Machine-learning estimates, not calculations

* monoclinic HfO2, F_O-La_Hf pair: ML-HSE06 complex binding energy with E_F at the conduction band's bottom 0.54 eV
* α-quartz SiO2 (space group P3221), As substituting for O immediately neighbouring Sn substituting for Si: estimated HSE06 association energy for As_O(+2) + Sn_Si(0) → As_O–Sn_Si(+2) 1.83 eV
* rutile GeO2 (space group P42/mnm), one As atom in place of a host Ge atom adjacent to P at a site normally held by Ge: ML-estimated HSE06 binding energy (positive if they attract) (As_Ge(-1) + P_Ge(+1) → As_Ge–P_Ge(0)) 0.84 eV
* hexagonal La2O3 (space group P-3m1), vacancy of La next to interstitial Cu: ML-predicted HSE06 binding energy (attraction positive) for v_La(-1) + Cu_i(+1) → v_La–Cu_i(0) 2.67 eV
* α-Al2O3, one Mo atom in place of a host Al atom in the first coordination shell of a single Mg atom replacing Al: ML-predicted HSE06 binding energy (positive if they attract) (Mg_Al(-1) + Mo_Al(+2) → Mg_Al–Mo_Al(+1)) 0.96 eV
* rhombohedral perovskite LaAlO3, interstitial Al beside Na at an Al site: ML-HSE06 binding energy (positive if they attract) (Na_Al(0) + Al_i(+3) → Na_Al–Al_i(+3)) 0.99 eV
* orthorhombic Si2N2O, one Li atom in an interstitial position directly beside Al on the Si sublattice: surrogate HSE06 energy released by the reaction Al_Si(-1) + Li_i(-1) → Al_Si–Li_i(-2) -0.31 eV
* wurtzite GaN, cadmium on the gallium site next to substitutional hafnium on the gallium sublattice: estimated HSE06 binding energy (attraction positive) for Cd_Ga(0) + Hf_Ga(+1) → Cd_Ga–Hf_Ga(+1) 0.17 eV
* HfZrO4 (space group Pc), Cd on Hf's site next to Se on O's site, an ordered alloy: ML-predicted HSE06 energy gain upon Cd_Hf(-2) + Se_O(-2) → Cd_Hf–Se_O(-4) 0.66 eV
* zinc-blende GaAs, one Ti atom in place of a host Ga atom next to the Re_Ga substitutional defect: estimated HSE06 complex binding energy for total charge +1 0.19 eV
* zinc-blende GaP, Ge at a site normally held by Ga directly beside one Al atom in place of a host Ga atom: ML-HSE06 binding energy (positive if they attract) (Al_Ga(0) + Ge_Ga(+1) → Al_Ga–Ge_Ga(+1)) 0.01 eV
* bulk hexagonal BN, nearest-neighbor pair of a missing N atom and a Sc_B substitution: surrogate HSE06 reaction energy gain for Sc_B(0) + v_N(-1) → Sc_B–v_N(-1) 3.87 eV
* 2H-MoS2, Cl substituting for S immediately neighbouring Be occupying one Mo site: surrogate HSE06 Fermi-level-dependent binding energy at mid-gap 1.67 eV
* diamond cubic Si (space group Fd-3m), Be_i-Li_i complex: estimated HSE06 fixed-charge binding energy for Be_i(0) + Li_i(+1) → Be_i–Li_i(+1) 0.45 eV
* wurtzite AlN, nearest-neighbour configuration of one Si atom in place of a host Al atom and the Mn-on-Al substitution: surrogate HSE06 binding energy (positive if they attract) (Mn_Al(+2) + Si_Al(+1) → Mn_Al–Si_Al(+3)) -1.09 eV
* bixbyite In2O3 (space group Ia-3), Be_i interstitial beside substitutional P on the In sublattice: ML-estimated HSE06 complex binding energy, P_In(0) + Be_i(+2) → P_In–Be_i(+2) 1.29 eV
* bulk 2H-WS2, In on W's site next to Zr on W's site: estimated HSE06 energy lowering upon pairing, In_W(-1) + Zr_W(0) → In_W–Zr_W(-1) 0.11 eV
* C (space group Fd-3m), Ge-on-C substitution paired with the Be_i defect at nearest-neighbour distance: ML-predicted HSE06 binding energy (positive if they attract) (Ge_C(0) + Be_i(0) → Ge_C–Be_i(0)) 0.07 eV
* diamond-cubic Ge, P replacing a Ge atom next to S in place of one Ge atom: ML-estimated HSE06 complex binding energy, P_Ge(+1) + S_Ge(0) → P_Ge–S_Ge(+1) 0.92 eV
* InGaZnO4 (space group P2/m), vacancy on the In sublattice in the first coordination shell of Sr occupying one Zn site, an ordered alloy: ML-estimated HSE06 charge-neutral pair binding energy 0.79 eV
* hafnon (hafnium orthosilicate), vanadium interstitial defect neighboring niobium replacing hafnium: surrogate HSE binding energy of the complex (energy cost of separating the pair) for (Nb_Hf–vanadium_i)^•• from Nb_Hf^• + vanadium_i^• 0.53 eV
* cassiterite (SnO2), Li on Sn's site next to S on O's site: ML-predicted HSE06 energy lowering upon pairing, Li_Sn(-1) + S_O(0) → Li_Sn–S_O(-1) 3.2 eV
* SiGe, ordered as zinc blende (the real alloy is random), nearest-neighbor pair of a potassium interstitial and manganese at a silicon site: estimated HSE06 Fermi-level-dependent binding energy at mid-gap 0.61 eV
* 4H-SiC, O atom occupying a C site next to a Sc atom occupying a Si site: ML-HSE06 binding energy (positive if they attract) (Fermi level at mid-gap) 2.41 eV